C19H20Rh [P-1, no. 2] | ML-r2SCAN+rVV10 | mh*: 11.0 m0
MgNi3O24Ra8U4 [Cc, no. 9] | ML-HSE | electronic contribution to the dielectric constant: 4.16
single-layer ZrS2/Au(111) | ML-r2SCAN+rVV10 | energy per unit area to separate the interface into unrelaxed slabs: 0.62 J/m^2
barium tin carbide BaSnC3 [P21/m, no. 11], (001)-oriented surface | ML-r²SCAN | E_surf: 0.27 J/m^2
Ge/In0.125Al0.875As0.3125Sb0.6875 heterostructure, (001) orientation, at the in-plane lattice constant of InP | ML-HSE06 with spin–orbit coupling (remark: this method failed a lab check) | conduction band discontinuity ΔEc (positive if higher in In0.125Al0.875As0.3125Sb0.6875): 0.61 eV
protactinium bismuth carbide Pa3Bi2C2 [C2/m, no. 12] | ML-r²SCAN | estimated electronic band gap: 0.00 eV
actinium vanadium oxide AcVO4 [I41/amd, no. 141], (101)-oriented surface | ML-r²SCAN | ionisation energy: 5.39 eV
AgS3Sb [Fd-3m, no. 227] | ML-HSE | electronic contribution to the dielectric constant: 8.4
single-layer α-In2Se3 (octahedral In down)/TaN(110) | ML-r2SCAN+rVV10 | energy per unit area to separate the interface into unrelaxed slabs: 4.54 J/m^2
Rh(100) on a SiB3(010) substrate, fit 2 | ML-r2SCAN+rVV10 (remark: this method failed a lab check) | interface separation energy: 4.61 J/m^2
amorphous In51Mg25Sn24 oxide | ML-r2SCAN+rVV10 (remark: a learned potential made the glass) | energy of formation: -2.00 eV per atom
SnSiB2As4O13 [P21] | ML-HSE | electronic contribution to the dielectric constant: 2.82
intermetallic MnPd2Mg9 [I41/amd, no. 141], neutral vacancy on the Mg sublattice (VMg), Mg-rich | ML-r²SCAN | E_form: 0.98 eV
scandium niobium cobalt arsenide ScNbCo2As2 [Pmn21, no. 31] | ML-r²SCAN | static dielectric constant: 27.4
a-TiO2–ZrO2 (74 mol% TiO2, 26 mol% ZrO2) | ML-r²SCAN (remark: a learned potential made the glass) | DC dielectric constant: 29.5
CrRhP [Pnma], (100) surface | ML-r²SCAN | work function Φ: 3.97 eV
a-As18Te17Se65 (at.%) | ML-HSE (remark: a learned potential made the glass) | estimated E_gap (excl. tail states): 1.80 eV
C12H10Cl2PbN2O4 [P312] | ML-r2SCAN+rVV10 (remark: without LO-TO splitting) | maximum zone-center phonon frequency (no LO-TO splitting): 3421 1/cm
KSb3Si2 [C2/c, no. 15] | ML-r²SCAN | electron band mass: 0.36 m0
Ga2AsSb(001) contacted by TiOs | ML-r2SCAN with HSE06 band edges (remark: this method failed a lab check) | electron barrier height: 0.06 eV
F2HfN2Sr2 [P-3m1, no. 164], (01-11)-oriented surface | ML-r2SCAN+rVV10 | ionisation energy: 3.10 eV
H2InO6Sc2Y2 [R-3m, no. 166] | ML-r²SCAN | high-frequency dielectric constant ε∞ (r2SCAN): 4.82
LaRh3 on In2AsP(001) | ML-r²SCAN | areal energy density of the interface: -0.70 J/m^2
I-42m Ag2BaGeS4(001) on R-3m CuCrO2(1-102) | ML-r2SCAN+rVV10 (remark: this method failed a lab check) | interface separation energy: 0.75 J/m^2